Fm-3m RbF(100) on Cmc21 Ca3Ti2O7(100); ML-r2SCAN+rVV10 with HSE06 band edges; valence-band edge of the film above that of the substrate: -3.33 eV
hexagonal ZnO(11-20)/trigonal MgBe2N2(0001); ML-r2SCAN+rVV10 with HSE06 band edges; valence-band edge of the film above that of the substrate: -1.33 eV